These calculated values have been blurred a little, so none is exact.

We report the approximate r²SCAN (VASP, unrelaxed, k points: 3) change in electron Schottky barrier height for P for Si in plane 4 (site 7, with 4 Si as neighbours) at a contact of amorphous Ti0.50Si0.50 on Si, wide sample 5 as about -0.4 eV.
For PbI2 on Mo0.25W0.75S2, approximate r²SCAN+rVV10 with HSE06 band edges gives the band offset CBM(top layer) − CBM(bottom layer) as -0.45 eV.
The short answer is that the approximate r²SCAN free energy change per solute atom on segregation from the bulk to grain boundaries for the Na impurity in Ru at T = 800 K is about -0.8 eV.
The predicted Eb (positive = bound) for neutral defects for the C_N–P_N complex in GaN, using approximate HSE, is about 0.27 eV.
The approximate r²SCAN free energy change per solute atom on segregation from the bulk to grain boundaries for the Fe impurity in Pt at T = 650 K is -0.14 eV.
Q: What is the approximate r²SCAN+rVV10 with HSE06 band edges band offset VBM(bottom layer) − VBM(top layer) for Mo0.5W0.5S2 on MoS2 (remark: this method failed a lab check: barrier for holes)? A: -0.6 eV.
The predicted band offset VBM(bottom layer) − VBM(top layer) for CH/aluminum oxychloride bilayer (remark: this method failed a lab check: barrier for holes), using approximate r²SCAN+rVV10 with HSE06 band edges, is -3.76 eV.
Checked the approximate r²SCAN+rVV10 with HSE06 band edges band offset VBM(bottom layer) − VBM(top layer) for antimonene on WS2 (remark: this method failed a lab check: barrier for holes) and got about -0.84 eV.
